Estimates, from a fitted model

compound | ML-estimated room-temperature resistivity [μΩ cm]
Rh₂.₃₈Pb₀.₆₂: 53
CNi₂: 36
Ti₄Pd₂O: 290
NiCu₅: 3.7
TiAs₄P₂Pd₄: 130
P₆ScV₆: 130
Ce₃In₀.₂₅Lu₀.₇₅O₀.₈₇: 90
CrSe₁.₇₆Te₀.₀₁: 390
Fe₀.₀₄₃Co₀.₈₁₇Te: 160
Mg₀.₉₈Rh₀.₀₂B₂: 11
BaPtAl₃: 46
PrIrGe: 180
NdIn₄Ge₂Au: 57
Ni4Sb2Yb: 72
NbGeAu: 150